Within ML-DFT-r2SCAN, a neutral sulfur vacancy defect (VS) in As1 Cd3 In1 S1 Se2 (space group Pmm2, No. 25) (S-rich) is found to have a defect formation energy of 2.85 eV.
Within ML-r²SCAN+rVV10, non-crystalline InAgGeTe (atomic ratio In:Ag:Ge:Te = 29:24:9:38) (remark: a learned potential made the glass) is found to have a density of 6.67 g/cm³.
A neutral O vacancy in Sr2Hg4Nb3O10 (space group Cmmm) (O-rich) was studied in ML-DFT-r2SCAN, where its defect formation energy equals 4.69 eV.
Within ML-DFT-r2SCAN, a solid solution of antimony in gold at a temperature of 550 K is found to have a free energy of segregation to grain boundaries of -0.36 eV.
non-crystalline Si₂₉.₁Ti₃.₇Ta₁O₆₂.₂N₄ was studied in ML-DFT-r2SCAN (remark: a learned potential made the glass), where its formation energy equals -2.80 eV/atom.
bilayer RhSe was studied in ML-r²SCAN+rVV10 (remark: this method failed a lab check), where its work of separation equals 0.541 J/m².
Within ML-r²SCAN+rVV10, C₁₆H₁₄N₄O₅ (space group Imma, No. 74) (remark: without LO-TO splitting) is found to have a top optical phonon of 3375 cm⁻¹.
Within ML-r²SCAN+rVV10, a neutral Al vacancy in GaAlTe3 (space group Cc) (Al-rich) is found to have a defect formation energy of 2.44 eV.